Approximate values from a learned model for known or invented materials

With ML-r2SCAN+U+rVV10, with HSE06's ε∞, we obtain for Lu2O15Te4 [P-1] a static dielectric constant κ of 11.5.
Calculations on the (110) surface plane of Hf2O6Te [P21/c] (from the bulk band edges) with ML-HSE06 yield an E_vac − E_VBM of 7.24 eV.
With ML-r2SCAN+rVV10 with HSE06 band edges, we obtain for Ca2SnO4(101)/HgCdTe2(112) [zincblende (110)] a valence band offset (Ca2SnO4 relative to HgCdTe2) of -2.23 eV.
Calculations on Ag2BiRhS4 [P63/mmc] (at 300 K) with ML-r2SCAN yield a κ_lat without phonon-isotope scattering of 2.11 W/mK.
With ML-r2SCAN, we obtain for AlBa3CuGa7Pt [Pmma] an estimated E_g of 0.00 eV.
With ML-PBEsol, we obtain for TiAl3Si6Ge [I4/mmm] a rigidity modulus of 50 GPa.
With ML-r2SCAN, we obtain for Zr3Rh2Ga [F-43m] a plasma energy ħω_p of 2.46 eV.
With ML-r2SCAN+rVV10, we obtain for F8InKNaTl [P21/c] a rigidity modulus of 17.4 GPa.
Calculations on O2SeZn3 [R32] with ML-r2SCAN yield a hole mass of 1.17 m0.
Calculations on the interchange of one Co atom and one Sn atom in CoSnZr [P-62c] (charge: 0) with ML-r2SCAN yield a formation energy of a close antisite pair of 2.17 eV.
With ML-r2SCAN+U, we obtain for LaMnAlO5 [Pbam] (remark: without LO-TO splitting) a top zone-centre optical mode of 793 cm-1.
With ML-r2SCAN+rVV10, we obtain for Zn3Mo2O9(001) deposited on MgI2(0001) (remark: this method failed a lab check) an interfacial work of separation of 0.26 J m⁻².